About these data: all values are estimated by a machine-learned model of the named method and are neither calculated nor measured. Some random noise has been added.

Property: segregation energy; system: an interstitial Mo atom at the Si (110) face beneath a layer of Cd (remark: an idealized interface); ML-predicted DFT (r2SCAN) value: -1.2 eV.
Using ML-predicted hybrid DFT (HSE06), we find that the association energy for neutral defects (isolated defects minus complex) for Be_{La}–Te_{O} in hexagonal La2O3 is 1.9 eV.
Checked the ML-predicted hybrid DFT (HSE06) interstitial binding energy (relative to the existing neutral cluster and a distant neutral interstitial, positive if bound) for the vacancy-dopant cluster Ge3V in diamond cubic Si after capturing the H_i defect and got 2.8 eV.
This section concerns the Ir (111)-on-KCl (001) interface carrying C at 2/3 monolayer coverage (remark: this method failed a lab check: a work of adhesion's change between two substrates), whose relaxed separation energy per unit area in ML-predicted r2SCAN+rVV10 is 0.2 J m-2.
We consider the complex formed by an interstitial tantalum atom and fluorine substituting for oxygen (Ta_i–F_O) in cubic Y2O3 (Ia-3), for which the ML-predicted hybrid DFT (HSE06) binding energy Eb for neutral defects (energy released on pairing) is -0.37 eV.
ML-predicted hybrid DFT (HSE06) | a Pd interstitial paired with a substitutional Pt dopant in Si | pairing energy (neutral defects, positive if bound) | 1.48 eV
ML-predicted hybrid DFT (HSE06) pairing energy for neutral defects (energy cost of separating the pair) for the (Au$_{\mathrm{Ti}}$–Bi$_{\mathrm{O}}$) defect complex in tetragonal STO: 4.5 eV.
For the complex formed by Ta in an interstitial position and a F atom occupying an O lattice site in θ-Al<sub>2</sub>O<sub>3</sub>, we find the ML-predicted hybrid DFT (HSE06) binding energy E<sub>b</sub> (neutral defects, positive if bound) to be -0.8 eV.
Entry for a vacant site bordered by one Zn in substitutional positions in diamond-cubic germanium after capturing an extra Ti atom between lattice sites: ML-predicted hybrid DFT (HSE06) capture energy (drop in energy on adding one neutral interstitial to the neutral cluster) = about 3.04 eV.
ML-predicted hybrid DFT (HSE06) interstitial detachment energy (cost of moving the added interstitial far from the cluster, all species neutral) for an extra W atom between lattice sites held at a monovacancy with two Mg substituted in its first shell in diamond-cubic germanium: 2.3 eV.
The ML-predicted hybrid DFT (HSE06) pairing energy for neutral defects (energy released on pairing) for a defect pair of As on the Ti site and Te on the O site in rutile TiO2 is -0.04 eV.
For an overlayer of K (110) on Ta-terminated tungsten carbide-structured TaN (0001) with S at a coverage of 2.50 ML at the buried interface (remark: this method has passed no lab check, and failed one on pairs that react), ML-predicted r2SCAN+rVV10 gives the film-substrate work of separation (including relaxation, with the impurity remaining on the surface where it is more stable) as about 1.3 J m-2.
